{"compound": "RbAl(NH2)4", "space_group": "R3m", "method": "ML-r²SCAN+rVV10", "volume per atom [Å³ per atom]": 9.89}
{"compound": "Sr2NiRhN", "space_group": "P4/mmm", "method": "ML-DFT-r2SCAN", "volume per atom [Å³ per atom]": 20.2}
{"compound": "Sr2Cr2Si5Pd2O20", "space_group": "P-1", "method": "ML-DFT-r2SCAN", "volume per atom [Å³ per atom]": 12.8}
{"compound": "U2Cr3Si12Ru7Pt2", "space_group": "Cmmm", "method": "ML-DFT-r2SCAN", "volume per atom [Å³ per atom]": 14.2}